ML estimates for real and hypothetical materials (not calculations).

crystal; symmetry; theory; mean electron effective mass [m_e]
K3Tl(SeO3)2; P-3; ML-r2SCAN; 0.99
K2PbSnF6; P1, triclinic; ML-r2SCAN; 1.11
K2HfBr5Cl; I4mm; ML-r2SCAN+rVV10; 1.36
RbY5S8; C2/m, monoclinic; ML-r2SCAN+rVV10; 0.83
ordered Zr0.75Ti0.25Se2; R-3m, rhombohedral; ML-r2SCAN+rVV10; 0.59
C12H10I3NTe3S; P21/m, monoclinic; ML-r2SCAN+rVV10; 1.65
rhodium orthovanadate (RhVO4); C2, monoclinic; ML-r2SCAN; 1.79
ordered NaTmMo0.8W1.2O8; Cm, monoclinic; ML-r2SCAN; 7.4
Na4BiNiO6; C2, monoclinic; ML-r2SCAN+U; 6.7
NaCa2Be2N3; C2/c, monoclinic; ML-r2SCAN; 0.45
K2Pb2Si2O7; P-3m1; ML-r2SCAN; 0.63
RbCdB3O6; C2/c, monoclinic; ML-r2SCAN; 0.58